Estimates for ideal, clean interfaces

estimated r²SCAN+rVV10 gives ScPO4(110) covered by Mo(110) (remark: this method failed a lab check: work of separation) a work of separation of 1.4 J/m².

estimated r²SCAN+rVV10 gives Ti5Si3(10-11) covered by Mo2GaC(10-12) a work of separation of 4.2 J/m².

estimated r²SCAN+rVV10 predicts that SiO2(101) [P4_12_12] covered by Nb(110) (remark: this method failed a lab check: work of separation) has a work of separation of 2.7 J/m².

estimated r²SCAN+rVV10 gives Pm-3m SrTl(100) on Cmcm YSi(001) a work of separation of 1.6 J/m².

estimated r²SCAN+rVV10 gives As2O5(110) covered by α-W(110) (remark: this method failed a lab check: work of separation) a work of separation of 3.2 J/m².

estimated r²SCAN+rVV10 predicts that SnTe(111) covered by MgBr2(0001) has a work of separation of 0.2 J/m².

estimated r²SCAN+rVV10 gives Cu2WS4(001) covered by RbBr(100) a work of separation of 0.2 J/m².

estimated r²SCAN+rVV10 predicts that Nb5Se4(110) covered by Ta5Si3(211) has a work of separation of 2.1 J/m².

estimated r²SCAN+rVV10 predicts that Ag3AsS4(010) covered by Ag2BaGeS4(100) has a work of separation of 0.5 J/m².

estimated r²SCAN+rVV10 gives LiPd(0001) covered by Li(100) a work of separation of 2.4 J/m².

estimated r²SCAN+rVV10 gives a TiAl(101) coating on zinc blende-structured SiC(110) (remark: this method failed its lab check) a work of separation of 3.5 J/m².

estimated r²SCAN+rVV10 gives KAlF4(001) covered by CdAs2O6(10-12) a work of separation of 0.3 J/m².

estimated r²SCAN+rVV10 gives Pm-3m ScRh3(110) on Pnnm PtGe2(010) a work of separation of 3.6 J/m².

estimated r²SCAN+rVV10 gives Cmcm CaPtO3(011) on P213 FeSi(100) a work of separation of 3 J/m².

estimated r²SCAN+rVV10 predicts that CoGe(110) covered by Na(110) has a work of separation of 1.5 J/m².

estimated r²SCAN+rVV10 predicts that CaMg2N2(0001) covered by LaPd3(111) (remark: this method failed a lab check: work of separation) has a work of separation of 1.5 J/m².

estimated r²SCAN+rVV10 predicts that FeP2(001) covered by RbTbS2(10-14) has a work of separation of 1 J/m².

estimated r²SCAN+rVV10 predicts that LaRu2(100) covered by AuZn(111) has a work of separation of 3.1 J/m².

estimated r²SCAN+rVV10 predicts that TiAl3(001) covered by Nb3Ge(100) has a work of separation of 3.4 J/m².

estimated r²SCAN+rVV10 gives polar orthorhombic ZrO2(110) covered by rhombohedral LaAlO3(10-14) a work of separation of 2.5 J/m².

estimated r²SCAN+rVV10 predicts that P63/mmc Pt2B(10-10) on P-6m2 WC(11-20) has a work of separation of 4.8 J/m².

estimated r²SCAN+rVV10 gives a Pt(111) coating on Mo-terminated Mo2B(001) (remark: this method has passed no lab check, and failed one on pairs that react) a work of separation of 5.8 J/m².

estimated r²SCAN+rVV10 gives R-3m B(11-20) on P-4m2 AlGaAs2(100) [zincblende (110)] a work of separation of 1.8 J/m².

estimated r²SCAN+rVV10 gives Fm-3m CdF2(110) on Cmcm CaPtO3(110) a work of separation of 1.6 J/m².

estimated r²SCAN+rVV10 predicts that trigonal Pr2O3(0001) covered by NbRh3(100) (remark: this method failed a lab check: work of separation) has a work of separation of 1.9 J/m².

estimated r²SCAN+rVV10 predicts that BaS3(001) covered by Ru4Si3(001) (remark: this method failed a lab check: work of separation) has a work of separation of 1.4 J/m².

estimated r²SCAN+rVV10 predicts that Pm-3n Mo3Si(110) on Fm-3m Rb2TeCl6(110) (remark: this method failed a lab check: work of separation) has a work of separation of 2.4 J/m².

estimated r²SCAN+rVV10 gives Hf2Ge(101) covered by Y5Si3(10-10) a work of separation of 3 J/m².

estimated r²SCAN+rVV10 gives NiS(11-20) covered by Ta3AlC2(0001) a work of separation of 3.9 J/m².

estimated r²SCAN+rVV10 predicts that Fm-3m YH2(111) on Pm-3n Nb3Sn(111) has a work of separation of 2.2 J/m².

estimated r²SCAN+rVV10 gives Fm-3m HgPo(110) on F-43m InAs(110) (remark: this method failed a lab check: work of separation) a work of separation of 1 J/m².

estimated r²SCAN+rVV10 gives MoC(10-10) covered by Ni3Si(110) a work of separation of 4.8 J/m².